rhombohedral Pd₃Ga₂S₂ (R3̄m, no. 166), (101̄1)-oriented surface by ML-RPBE -> adsorption energy of OH calculated with the RPBE functional 0.22 eV
tetragonal Mn₅Al₂Si (I4/mmm, no. 139), (114)-oriented surface by ML-RPBE -> E_ads(H) from RPBE -0.69 eV
orthorhombic ZrNi₂Cd (Pmma, no. 51), (001)-oriented surface by ML-r2SCAN -> *H₂O adsorption energy ΔE from r2SCAN -0.41 eV
Y2NiCu2 (Cmcm), (010) surface by ML-RPBE -> E_ads(H) from RPBE -0.57 eV
monoclinic CrMo₂WN₈ (C2/m, no. 12), (100)-oriented surface by ML-RPBE -> adsorption energy of CO calculated with the RPBE functional -0.91 eV
FeCo4Al (C2/m), (001) surface by ML-r2SCAN -> *OOH adsorption energy ΔE from r2SCAN 2.72 eV
hexagonal Ba₅Pd₅In (P6̄m2, no. 187), (0001)-oriented surface by ML-r2SCAN -> Ead of O using r²SCAN -1.74 eV
monoclinic YAu₉Zn₃ (C2/m, no. 12), (201̄)-oriented surface by ML-RPBE -> E_ads(H) from RPBE 0.14 eV
trigonal AsTe (P3̄m1, no. 164), (0001)-oriented surface by ML-RPBE -> E_ads(H) from RPBE 0.97 eV
monoclinic Rh₄InBi (P2₁/m, no. 11), (210)-oriented surface by ML-RPBE -> E_ads(H) from RPBE -0.52 eV
orthorhombic MnCoTiSn (Pmmn, no. 59), (122)-oriented surface by ML-r2SCAN -> Ead of N using r²SCAN -1.85 eV
Dy2CoPt3 (P63/mmc), (20-23) surface by ML-RPBE -> E_ads(H) from RPBE -0.66 eV